Estimated by a model fitted to DFT

According to ML-estimated r2SCAN+rVV10, the β-gallia-type Ga2O3(010)/Ag(001) interface (remark: this method failed a lab check: a work of adhesion's change between two substrates) has a work of separation W_sep of 1.33 J m⁻².
At the ML-estimated r2SCAN+rVV10 level, P4/nmm BaZrN2(001) covered by Pnma PdGe(011) (remark: this method failed a lab check: work of separation) shows a work of separation W_sep of 0.98 J m⁻².
According to ML-estimated r2SCAN+rVV10, Fm-3m ZrB12(110) covered by P6_3/mmc Zn(0001) has a work of separation W_sep of 2.27 J m⁻².
At the ML-estimated r2SCAN+rVV10 level, R-3c AlF3(0001) covered by P6_3/mmc Ti2InN(0001) (remark: this method failed a lab check: work of separation) shows a work of separation W_sep of 1.92 J m⁻².
At the ML-estimated r2SCAN+rVV10 level, P6_3/mmc NbSe2(0001) covered by Fm-3m ZrB12(111) shows a work of separation W_sep of 1.35 J m⁻².
At the ML-estimated r2SCAN+rVV10 level, R-3m LiPb(01-12) on Cmcm FeAl6(100) shows a work of separation W_sep of 1.27 J m⁻².
At the ML-estimated r2SCAN+rVV10 level, Fm-3m Cs2ZrCl6(100) covered by Fm-3m ScS(100) (remark: this method failed a lab check: work of separation) shows a work of separation W_sep of 0.2 J m⁻².
At the ML-estimated r2SCAN+rVV10 level, P63/mmc AuSn(10-11) on Fm-3m Co2MnGa(110) shows a work of separation W_sep of 2.38 J m⁻².